Surrogate-model predictions for known or invented materials:

According to ML-DFT (r2SCAN), RbInHfO4 [Pm] has a total magnetic moment per atom of 0.000 μ_B/atom.
According to ML-r²SCAN+U, zinc scandium oxide (ZnSc₃O₄) [Pm3̄m] has a total magnetic moment per atom of 0.000 μ_B/atom.